Estimates, from a fitted model

# ML-estimated Debye θ [kelvin]; ML-estimated Young's modulus [gigapascals]
Ta$_{1.03}$Se$_{1.75}$S$_{0.25}$ is 203 73
Ce$_3$Ni$_4$Si$_4$ is 322 135
Na$_{12}$Sb$_4$S$_{13}$ is 240 31.2
Sr$_{21}$Be$_4$Sb$_{18}$ is 211 53
SrGaB$_4$H$_3$O$_{10}$ is 474 89
TiCoGeRu (F$\bar{4}$3m, #216) is 419 240
HoZrAl (I4/mmm, #139) is 286 107
Ti$_{0.945}$Ta$_{0.105}$Al$_{1.944}$Si$_{0.006}$ (I4$_1$/amd, #141) is 578 202
HoPb2Au is 146 55
ZnSbS$_3$ is 227 44.5
BaHfGe is 194 65
PdSn$_3$Ti$_5$ is 330 146
SmCoAs (I4$_1$md, #109) is 297 127
NbPbSe$_2$ is 162 60
Au$_{0.2}$Pd$_{0.8}$Te$_2$ is 205 71
Gd$_4$As$_6$Ru$_7$ is 290 172
AlP$_2$S is 428 94
Hg$_4$Se$_3$S is 149 39.7
GdK$_2$Sn$_9$ is 175 42.5
Al$_2$GeMo$_5$P$_4$ is 466 240
V$_5$P$_2$ is 556 290
Ca2CuZn2As2O2 is 292 106
Ce$_3$Al$_{12}$Rh$_4$ is 375 168
Nb$_{12}$SnPd$_3$ is 316 214
HfNbPd is 246 147
AlGe$_2$Hf$_5$ (I4/mcm, #140) is 291 188
SrSi$_3$Te$_{0.24}$Au$_{0.76}$ is 352 109
Nb$_{0.17}$Zr$_{0.83}$ is 226 83
CePtIn$_{1.8}$Zn$_{2.2}$ is 239 110
Mn$_{1.76}$Nb$_{1.24}$ is 397 212
ErV$_6$As$_6$ is 410 189
Dy$_2$AlCo$_2$ is 272 101